We used a machine-learned model to estimate what the named method would give for every value below; these are not calculations or measurements. Some random noise has been added.

When a defect pair of hydrogen at an interstitial site and a nickel substitutional in Si is treated with ML-estimated hybrid DFT (HSE06), the binding energy (positive if they attract) (between neutral defects) is 2.2 eV.
The ML-estimated DFT (r2SCAN) number for the solute segregation energy (energy with the dopant at its preferred interface site less that with it in the semiconductor) of one Mo atom in an interstitial position at the plane of contact between ZrO$_{1.71}$N$_{0.19}$ and SiGe$_{3}$(001) (remark: an idealized interface; a learned potential made the glass) is -1.4 eV.
According to ML-estimated hybrid DFT (HSE06), the binding energy (positive if they attract) (between neutral defects) for interstitial H next to interstitial N in anatase TiO2 (I41/amd) equals 2.8 eV.
Here the vacancy-dopant cluster binding energy (amount by which the neutral cluster lies below all its isolated neutral parts) for the SeMgV complex in silicon is given by ML-estimated hybrid DFT (HSE06) as 5.11 eV.
Result for the TaC/SiGe(110) interface with Sn at a site normally held by Si (remark: an idealized interface), ML-estimated DFT (r2SCAN) level, interface segregation energy (referenced to the dopant inside the semiconductor, negative if the best interface site attracts it): -0.17 eV.
The value we adopt for the ML-estimated r²SCAN+rVV10 work of adhesion (energy per area to part the interface into relaxed surfaces, leaving the impurity where the energy is lower) of the interface between Y(0001) and YF$_{3}$(010) containing B at 5.4 atoms per nm² (remark: this method failed a lab check: a work of adhesion's change between two substrates) is 1.0 J m⁻².
Note that the ML-estimated DFT (r2SCAN) bulk-to-interface transfer energy (dopant energy at the best interface site minus that in the semiconductor) for Nb at an interstitial site placed at the TiSi-on-SiGe(110) interface (remark: an idealized interface) is -2.9 eV.
We report the ML-estimated r²SCAN+rVV10 relaxed work of separation (cost per unit area of detaching the film, with the impurity on the more favourable face) for Ag(111) deposited over an amount of Mn equivalent to 0.83 ML on PtCoO$_{2}$(01-12) (remark: this method has passed no lab check, and failed one on pairs that react) as 2.7 J m⁻².
Question: For the Ag(111)/baddeleyite-type HfO$_{2}$(111) interface after the addition of Cl at an areal density of 10.3 nm^-2 (remark: this method failed a lab check: a work of adhesion's change between two substrates), what is the relaxed interfacial work of separation in ML-estimated r²SCAN+rVV10? Answer: 0.7 J m⁻².
Entry for the Ta$_{0.7}$La$_{0.3}$O$_{2.2}$/Si(100) heterointerface hosting a single F interstitial (remark: an idealized interface; a learned potential made the glass): ML-estimated DFT (r2SCAN) segregation energy = -2.0 eV.
Going by ML-estimated r²SCAN+rVV10, the relaxed separation energy per unit area for the Cu(111)/baddeleyite-type HfO$_{2}$(111) interface with 14.4 atoms/nm² of O (remark: this method failed a lab check: a work of adhesion's change between two substrates) should be about 0.33 J m⁻².
